| formula | symmetry | theory | result |
|---|---|---|---|
| Nb$_9$Sn$_5$W$_6$N$_5$ | R-3m | ML-r2SCAN meta-GGA | plasma frequency 3.3 eV |
| Ca$_5$C$_2$Se | Cm | ML-r2SCAN meta-GGA | plasma frequency 2.0 eV |
| NaC8 | Fddd | ML-r2SCAN meta-GGA | plasma frequency 4.7 eV |
| NiCoAu$_2$ | P4/mmm | ML-r2SCAN meta-GGA | plasma frequency 5.8 eV |
| TiTa$_5$Mo$_6$ | Immm | ML-r2SCAN meta-GGA | plasma frequency 7.1 eV |
| Zr$_6$OAs$_2$ | P2$_1$/c | ML-r2SCAN meta-GGA | plasma energy in r2SCAN 1.8 eV |
| LaRuOsSi$_2$ | P4/nmm | ML-r2SCAN meta-GGA | plasma frequency 3.9 eV |
| Hf4Ti2Ga3N3 | P-1 | ML-r2SCAN meta-GGA | plasma frequency 3.0 eV |
| BaCa$_2$PdO$_5$ | Immm | ML-r2SCAN meta-GGA | plasma frequency 1.1 eV |
| LaSc$_2$Sn$_2$ | P4/mbm | ML-r2SCAN meta-GGA | plasma frequency 2.3 eV |
| La$_2$MgCu$_3$Si$_3$Ge | P6$_3$mc | ML-r2SCAN meta-GGA | plasma frequency 3.3 eV |
| Mg$_2$Co$_5$InB$_2$ | P4/mbm | ML-r2SCAN meta-GGA | plasma frequency 2.6 eV |
| Ba3In2Sn2Pd4 | R3 | ML-r2SCAN meta-GGA | plasma frequency 2.5 eV |
| MoSi$_{62}$As | R3m | ML-r2SCAN meta-GGA | plasma frequency 1.2 eV |
| ZrTa$_5$C$_2$ | Imm2 | ML-r2SCAN meta-GGA | plasma frequency 3.6 eV |
| Ba$_8$Rh$_3$IrO$_{16}$ | I-4 | ML-r2SCAN meta-GGA | plasma frequency 1.1 eV |
| ScTiAu | I4mm | ML-r2SCAN meta-GGA | plasma frequency 3.4 eV |
| Ba$_2$RhNi$_3$W$_4$ | P-4m2 | ML-r2SCAN meta-GGA | plasma frequency 3.1 eV |
| MgSc2In3Co2Pt12 | C2/m | ML-r2SCAN meta-GGA | plasma frequency 3.2 eV |
| Al$_4$Li$_5$Ni$_2$ | P2/m | ML-r2SCAN meta-GGA | plasma frequency 4.6 eV |
| VRu | P4/mmm | ML-r2SCAN meta-GGA | plasma frequency 6.1 eV |
| Sc$_2$InMn$_2$ | P4$_2$ | ML-r2SCAN meta-GGA | plasma frequency 1.9 eV |
| Y$_9$Al$_2$Zn$_8$Ga$_4$Ag$_4$ | C2/m | ML-r2SCAN meta-GGA | plasma frequency 2.6 eV |
| Hf$_3$In$_2$Ga | P2$_1$ | ML-r2SCAN meta-GGA | plasma frequency 3.3 eV |
| SPt$_{12}$In$_3$ | P4/mmm | ML-r2SCAN meta-GGA | plasma frequency 3.1 eV |
| CuAuIn$_4$ | Cmcm | ML-r²SCAN, from the Fermi surface | mean plasma frequency 6.4 eV |
| Ca$_2$Ag$_3$Si$_5$ | Ibam | ML-r2SCAN meta-GGA | plasma frequency 3.7 eV |
| Ba$_3$Ti$_4$Al$_9$Cu$_2$ | P312 | ML-r2SCAN meta-GGA | plasma frequency 2.0 eV |
| Sr$_2$NiP$_2$ | C2/m | ML-r2SCAN meta-GGA | plasma frequency 2.4 eV |
| Co$_4$Rh$_5$Ir | P-1 | ML-r2SCAN meta-GGA | plasma frequency 4.2 eV |
| Ba$_{12}$V$_4$O$_{19}$ | P4$_2$/mmc | ML-r2SCAN meta-GGA | plasma frequency 0.7 eV |
| Ag$_2$AsSe$_2$S | Cmc2$_1$ | ML-r²SCAN+rVV10 | plasma frequency 1.8 eV |